# Machine-learning estimates for materials that may not exist

formula; space group; system; method; remark; result
KTaO3/BiIn0.25Lu0.75O3 on BiInO3(001); -; -; an ML model of a dielectric-dependent hybrid + SOC; this method failed a lab check; conduction-band edge of BiIn₀.₂₅Lu₀.₇₅O₃ above that of KTaO₃ 0.79 eV
Hf₈Si₇Se₉ (001); Fddd, No. 70; -; ML-r2SCAN+rVV10; -; work function 4.87 eV
monolayer h-BN in contact with Re(0001); -; -; ML-r2SCAN+rVV10 with HSE06 band edges; this method failed a lab check; n-SBH 2.15 eV
fcc Au; -; isolated Co impurity; ML-r2SCAN; -; solution enthalpy referenced to the pure solute element 0.64 eV
Ga₃ScN₄; Pmc2₁, No. 26; -; ML-r2SCAN; -; high-frequency dielectric constant ε∞ (r2SCAN) 5.79
Cu₃NbS₄(100) [P-43m]/RbO(011) [Immm] interface; -; -; ML-r2SCAN+rVV10; this method failed a lab check; work of separation 0.74 J m⁻²
GaAs₀.₁₂₅Sb₀.₈₇₅/In₀.₆₈₇₅Al₀.₃₁₂₅As heterojunction on a (001) InAs₀.₈₁₂₅Sb₀.₁₈₇₅ substrate; -; -; ML-HSE06 + SOC; this method failed a lab check; valence-band edge of GaAs₀.₁₂₅Sb₀.₈₇₅ above that of In₀.₆₈₇₅Al₀.₃₁₂₅As 0.58 eV
BaIn2Bi2O7; R32; -; ML-HSE06; -; ε∞ 3.52
amorphous Si-Y-O (cation ratio Si:Y = 57:43); -; -; ML-r2SCAN with HSE06's shift; "a learned potential made the glass; this method failed a lab check"; estimated Tauc gap 6.40 eV
V₃Rh–SiGe(100) interface; -; -; ML-r2SCAN with HSE06 band edges; this method failed a lab check; n-SBH 0.68 eV
C₄H₂N₄S₄; C2/c, No. 15; -; ML-r2SCAN+rVV10; -; estimated E_gap 2.14 eV
NbP(001) [I4₁md] contact to BaWO₄(101) [I4₁/a]; -; -; ML-r2SCAN+rVV10 with HSE06 band edges; this method failed a lab check; n-SBH 0.84 eV